Neural-network predictions for known or invented materials

Formula, Symmetry, Functional, Result
Ni14VTc, No. 123, ML-r²SCAN, resistivity times mean free path 13 ×10⁻¹⁶ Ω m²
SnLiNa2P2, No. 64, ML-r²SCAN, highest phonon frequency 391 cm-1
Ra3V6O6N8, P-3, ML-HSE, birefringence 0.44
SrAsAl4Si2, P4/mmm, ML-r²SCAN, interband ε2 (1.5 eV) 11
Ni2BiMgSc4, No. 166, ML-r²SCAN, lowest plasma frequency 2.3 eV
Ni2Cu7La3, No. 166, ML-r²SCAN, width of hyperbolic range 0.00 eV
Hg3ZnTe4, P-43m, ML-r²SCAN, universal anisotropy index 0.9
Ni6Cu2Co9Zn3Ca4, No. 164, ML-r²SCAN, reflectance (550 nm) 59 %